Surrogate-model predictions

## C2/m TaAs2(10-1) on Pm-3m NbO(100)
ML-predicted r²SCAN+rVV10 results
work of separation: 2.62 J/m²

## β-Ta2N (10-10)/rhombohedral NaHF2 (01-12)
ML-predicted r²SCAN+rVV10 results
remark: this method failed a lab check: work of separation
work of separation: 0.94 J/m²

## Pd (001)/TaB (111) interface
ML-predicted r²SCAN+rVV10 results
remark: this method has passed no lab check, and failed one on pairs that react
work of separation: 4.89 J/m²

## K(110) on KBr(110) (rock salt structure)
ML-predicted r²SCAN+rVV10 results
remark: this method failed a lab check: a work of adhesion's change between two substrates
work of separation: 0.27 J/m²

## pyrite-type PdSb2 (100)/monoclinic Al2O3 (100)
ML-predicted r²SCAN+rVV10 results
remark: this method failed a lab check: work of separation
work of separation: 0.3 J/m²

## P21/c Pt5Se4(001) on P213 OsSi(110)
ML-predicted r²SCAN+rVV10 results
remark: this method failed a lab check: work of separation
work of separation: 2.19 J/m²

## tetragonal Ga2Te5 (121)/orthorhombic Ba2PdF6 (100)
ML-predicted r²SCAN+rVV10 results
work of separation: 0.38 J/m²

## cubic CuBr (111)A/trigonal CaMg2Bi2 (0001)
ML-predicted r²SCAN+rVV10 results
work of separation: 0.76 J/m²

## body-centered cubic Li (110)/bixbyite Dy2O3 (110)
ML-predicted r²SCAN+rVV10 results
remark: this method failed a lab check: work of separation
work of separation: 1.46 J/m²

## Pm-3m LaPb3(110) on Fm-3m Rh(100)
ML-predicted r²SCAN+rVV10 results
work of separation: 2.98 J/m²

## MgCu2-type NdPt2 (110)/β-Co (110)
ML-predicted r²SCAN+rVV10 results
work of separation: 3.4 J/m²

## P3221 SiO2(10-11) on F-43m BP(110)
ML-predicted r²SCAN+rVV10 results
work of separation: 1.89 J/m²

## tetragonal CuAl2 (101)/β-Co (110)
ML-predicted r²SCAN+rVV10 results
work of separation: 3.73 J/m²

## cubic ScB12 (110)/monoclinic TaSb2 (001)
ML-predicted r²SCAN+rVV10 results
work of separation: 3.6 J/m²

## orthorhombic Pd2B (110)/trigonal SrMg2Bi2 (10-11)
ML-predicted r²SCAN+rVV10 results
remark: this method failed a lab check: work of separation
work of separation: 1.51 J/m²

## cubic Laves phase YRh2 (110)/cubic PdCu3 (100)
ML-predicted r²SCAN+rVV10 results
work of separation: 3.25 J/m²

## I4/mcm Hf2Ge(112) on P63/mmc Mg(0001)
ML-predicted r²SCAN+rVV10 results
work of separation: 2.23 J/m²

## ε-Cu15Si4 (110)/B2 NdHg (110)
ML-predicted r²SCAN+rVV10 results
work of separation: 2.41 J/m²

## CuAu (101)/KMgF3 (110) interface
ML-predicted r²SCAN+rVV10 results
remark: this method failed a lab check: a work of adhesion's change between two substrates
work of separation: 0.47 J/m²

## B1 LaBi (100)/orthorhombic Si2CN4 (100)
ML-predicted r²SCAN+rVV10 results
remark: this method failed a lab check: work of separation
work of separation: 1.02 J/m²

## Pmmn Ag3Sn(001) on Im-3m Mo(100)
ML-predicted r²SCAN+rVV10 results
work of separation: 3.31 J/m²

## P-3m1 CaMg2Bi2(10-11) on C2/m Y2Si2O7(110)
ML-predicted r²SCAN+rVV10 results
work of separation: 0.86 J/m²

## La (111)/Ta-terminated ε-TaN-structured TaN (0001) interface
ML-predicted r²SCAN+rVV10 results
remark: this method has passed no lab check, and failed one on pairs that react
work of separation: 3.53 J/m²

## trigonal Ta2C (0001)/B2 HoHg (111)
ML-predicted r²SCAN+rVV10 results
work of separation: 3.33 J/m²

## P4/mbm YB4(001) on Pm-3m TmIn3(100)
ML-predicted r²SCAN+rVV10 results
work of separation: 2.76 J/m²

## CrB-type NiB (111)/marcasite-type NiSb2 (110)
ML-predicted r²SCAN+rVV10 results
work of separation: 2.23 J/m²

## orthorhombic MgTi2O5 (001)/cubic Mg2Sn (110)
ML-predicted r²SCAN+rVV10 results
work of separation: 1.36 J/m²

## Pmmn Cu3Sn(001) on Pna21 BiInO3(100)
ML-predicted r²SCAN+rVV10 results
remark: this method failed a lab check: work of separation
work of separation: 1.06 J/m²

## hexagonal Zn (0001)/orthorhombic SrCaSi (100)
ML-predicted r²SCAN+rVV10 results
remark: this method failed a lab check: work of separation
work of separation: 1.3 J/m²

## P-3m1 TiSe2(0001) on I4/mmm Ba2PbO4(001)
ML-predicted r²SCAN+rVV10 results
remark: this method failed a lab check: work of separation
work of separation: 0.47 J/m²

## Cd (0001)/Sc2O3 (110) interface
ML-predicted r²SCAN+rVV10 results
remark: this method failed a lab check: a work of adhesion's change between two substrates
work of separation: 0.67 J/m²

## cubic Rb2PtCl6 (111)/trigonal SnSe2 (0001)
ML-predicted r²SCAN+rVV10 results
work of separation: 0.23 J/m²